Machine-learning estimates, not calculations

ML-r2SCAN+rVV10 gives a film of CuAu (101) on ZrSi (210) (remark: this method has passed no lab check, and failed one on pairs that react) a reversible work per unit area to separate the interface into two free surfaces of 2.8 J/m². ML-r2SCAN+rVV10 gives the orthorhombic Ti₃B₄ (001)/rhombohedral Ni₃S₂ (011̄2) interface a work per unit area to separate the interface into two free surfaces of 4.25 J/m². ML-r2SCAN+rVV10 gives the rhombohedral Ni₃Se₂ (101̄1)/cubic SrF₂ (111) interface (remark: this method failed a lab check: work of separation) a work per unit area to separate the interface into two free surfaces of 0.34 J/m². ML-r2SCAN+rVV10 gives the face-centered cubic Ac (100)/cubic KMgF₃ (100) interface (remark: this method failed a lab check: work of separation) a work per unit area to separate the interface into two free surfaces of 0.68 J/m². ML-r2SCAN+rVV10 predicts that the C49 ZrSi₂ (021)/tetragonal CoSn₂ (101) interface has a work per unit area to separate the interface into two free surfaces of 1.73 J/m². ML-r2SCAN+rVV10 predicts that the orthorhombic Ir₂Si (010)/B2 ThTe (110) interface has a work per unit area to separate the interface into two free surfaces of 3.19 J/m². ML-r2SCAN+rVV10 predicts that the rhombohedral BaGeF₆ (011̄2)/tetragonal LaCuOSe (100) interface has a work per unit area to separate the interface into two free surfaces of 0.54 J/m². ML-r2SCAN+rVV10 gives the hexagonal Ti₃Se₄ (101̄0)/cubic HfO₂ (110) interface (remark: this method failed a lab check: work of separation) a work per unit area to separate the interface into two free surfaces of 1.81 J/m². ML-r2SCAN+rVV10 predicts that the cubic Ar (111)/benitoite-type BaTiSi₃O₉ (0001) interface has a work per unit area to separate the interface into two free surfaces of 0.12 J/m². ML-r2SCAN+rVV10 gives the CsCl-type HoRh (110)/tetragonal Ir₃Si (101) interface a work per unit area to separate the interface into two free surfaces of 4.07 J/m². ML-r2SCAN+rVV10 gives the α-Tl (0001)/rhombohedral RbNdO₂ (0001) interface (remark: this method failed a lab check: work of separation) a work per unit area to separate the interface into two free surfaces of 0.44 J/m². ML-r2SCAN+rVV10 predicts that a film of TiN (001) on MgAl₂O₄ (001) (remark: this method failed a lab check: a work of adhesion's change between two substrates) has a reversible work per unit area to separate the interface into two free surfaces of 2.21 J/m². ML-r2SCAN+rVV10 predicts that the tetragonal TaAs (001)/tetragonal Nb₃B₂ (110) interface has a work per unit area to separate the interface into two free surfaces of 5.48 J/m². ML-r2SCAN+rVV10 gives the rhombohedral Ni₃Se₂ (101̄1)/tetragonal W₂B (211) interface a work per unit area to separate the interface into two free surfaces of 2.65 J/m². ML-r2SCAN+rVV10 gives the tetragonal InBi (102)/orthorhombic Rb₂PtS₂ (011) interface (remark: this method failed a lab check: work of separation) a work per unit area to separate the interface into two free surfaces of 0.33 J/m². ML-r2SCAN+rVV10 predicts that a film of K (110) on IrO₂ (101) (remark: this method has passed no lab check, and failed one on pairs that react) has a reversible work per unit area to separate the interface into two free surfaces of 1.54 J/m². ML-r2SCAN+rVV10 gives the tetragonal ZrAl₃ (001)/rhombohedral KBrO₃ (112̄0) interface (remark: this method failed a lab check: work of separation) a work per unit area to separate the interface into two free surfaces of 5.92 J/m². ML-r2SCAN+rVV10 gives the cubic LaCd (100)/CuAu-I-type MnPt (101) interface a work per unit area to separate the interface into two free surfaces of 2.79 J/m². ML-r2SCAN+rVV10 predicts that the cubic Laves phase MgCu₂ (100)/cubic SrTe (100) interface (remark: this method failed a lab check: work of separation) has a work per unit area to separate the interface into two free surfaces of 1.15 J/m². ML-r2SCAN+rVV10 gives the hexagonal Tc (101̄0)/fcc Cu (100) interface a work per unit area to separate the interface into two free surfaces of 3.83 J/m². ML-r2SCAN+rVV10 gives the cubic AuZn (110)/anti-ThCr2Si2-type Gd₂BiO₂ (103) interface a work per unit area to separate the interface into two free surfaces of 1.2 J/m². ML-r2SCAN+rVV10 predicts that the orthorhombic V₃B₄ (112)/trigonal CaZn₂As₂ (0001) interface (remark: this method failed a lab check: work of separation) has a work per unit area to separate the interface into two free surfaces of 1.88 J/m². ML-r2SCAN+rVV10 predicts that a film of Cu (001) on IrSi (011) (remark: this method has passed no lab check, and failed one on pairs that react) has a reversible work per unit area to separate the interface into two free surfaces of 3.09 J/m². ML-r2SCAN+rVV10 predicts that the orthorhombic CuSe₂ (010)/orthorhombic AlGaN₂ (100) [wurtzite (11-20)] interface (remark: this method failed a lab check: work of separation) has a work per unit area to separate the interface into two free surfaces of 0.62 J/m².